Ac3AgSnSe7 [No. 173] was studied in ML-r²SCAN+rVV10 and r²SCAN, where its highest transverse thin-film piezoelectric coefficient e_31,f equals 0.72 C/m2. Within ML-DFT-r2SCAN, Zn3MoO6 [R3] is found to have a highest transverse thin-film piezoelectric coefficient e_31,f of 2.15 C/m2. Within ML-r²SCAN+rVV10 and r²SCAN, Sr3YHo2InTe9 [No. 76] is found to have a highest transverse thin-film piezoelectric coefficient e_31,f of 0.168 C/m2. Within ML-r²SCAN and HSE06, GdLa7O12 [No. 24] is found to have a highest transverse thin-film piezoelectric coefficient e_31,f of 0.0265 C/m2. Within ML-DFT-r2SCAN, ScAgSeS [No. 4] is found to have a highest transverse thin-film piezoelectric coefficient e_31,f of 0.47 C/m2. Mg2CuTaO6 [P-43m] was studied in ML-r²SCAN+U and HSE06, where its highest transverse thin-film piezoelectric coefficient e_31,f equals 1.17 C/m2. GeV4S8 [No. 216] was studied in ML-r²SCAN+U and PBEsol+U, where its highest transverse thin-film piezoelectric coefficient e_31,f equals 0.170 C/m2. Mg2Cd4Ge3Te4Se8 [No. 121] was studied in ML-DFT-r2SCAN, where its highest transverse thin-film piezoelectric coefficient e_31,f equals 0.169 C/m2. Within ML-DFT-r2SCAN, Mg3MnTe4 [R3m] is found to have a highest transverse thin-film piezoelectric coefficient e_31,f of 0.126 C/m2. Within ML-r²SCAN+U and HSE06, CaLaGaCrO6 [No. 7] is found to have a highest transverse thin-film piezoelectric coefficient e_31,f of 0.57 C/m2. Within ML-r²SCAN+U and PBEsol+U, CuSi2InSe4 [No. 121] is found to have a highest transverse thin-film piezoelectric coefficient e_31,f of 0.205 C/m2. Within ML-r²SCAN and HSE06, Ba3Ge7Os3O25 [No. 4] is found to have a highest transverse thin-film piezoelectric coefficient e_31,f of 0.43 C/m2. Mg3TeS2O4 [No. 146] was studied in ML-DFT-r2SCAN, where its highest transverse thin-film piezoelectric coefficient e_31,f equals 0.57 C/m2. Ba3MgTiMoO9 [No. 186] was studied in ML-DFT-r2SCAN, where its highest transverse thin-film piezoelectric coefficient e_31,f equals 0.264 C/m2. Within ML-r²SCAN and HSE06, LaGeNiO6 [No. 149] is found to have a highest transverse thin-film piezoelectric coefficient e_31,f of 0.83 C/m2. Within ML-DFT-r2SCAN, langasite-type Ba3Zn3(TeO6)(PO4)2 is found to have a highest transverse thin-film piezoelectric coefficient e_31,f of 0.68 C/m2. Rb4Cd3Si3Ag2S12 [No. 121] was studied in ML-DFT-r2SCAN, where its highest transverse thin-film piezoelectric coefficient e_31,f equals 0.181 C/m2. BaGeSi3Se9 [No. 188] was studied in ML-DFT-r2SCAN, where its highest transverse thin-film piezoelectric coefficient e_31,f equals 0.146 C/m2. Within ML-DFT-r2SCAN, BeAlPS [No. 160] is found to have a highest transverse thin-film piezoelectric coefficient e_31,f of 0.095 C/m2. Within ML-DFT-r2SCAN, monetite (CaHPO4) [No. 1] is found to have a highest transverse thin-film piezoelectric coefficient e_31,f of 0.224 C/m2. ordered Hg0.125Cd0.875Te [No. 216] was studied in ML-r²SCAN+rVV10 and r²SCAN, where its highest transverse thin-film piezoelectric coefficient e_31,f equals 0.088 C/m2. Within ML-DFT-r2SCAN, Ca3SeS2 [No. 9] is found to have a highest transverse thin-film piezoelectric coefficient e_31,f of 0.36 C/m2. Within ML-DFT-r2SCAN, SrBi2GeO6 [R3] is found to have a highest transverse thin-film piezoelectric coefficient e_31,f of 7.1 C/m2. Within ML-DFT-r2SCAN, CaSc4O7 [No. 31] is found to have a highest transverse thin-film piezoelectric coefficient e_31,f of 1.45 C/m2.